Surrogate-model predictions for real and hypothetical materials (not calculations)

Q: What does ML-r2SCAN+rVV10 with HSE06 band edges give for the Pd(111)–LiNbO3(11−20) (lithium niobate type) interface?
A: The electron barrier is 1.40 eV.

Task: estimate the ML-r2SCAN+rVV10 with HSE06 band edges result for the Ni(001)–LaInO3(001) (orthorhombic perovskite type) interface.
Answer: electron barrier 1.45 eV

Q: What does ML-r2SCAN+rVV10 with HSE06 band edges give for the CuPd(110)–LiCl(001) (rock salt type) interface?
A: The electron barrier is 4.14 eV.

Q: What does ML-r2SCAN+rVV10 with HSE06 band edges give for the Cu(001)–In2O3(110) (bixbyite structure) interface?
A: The electron barrier is -0.06 eV.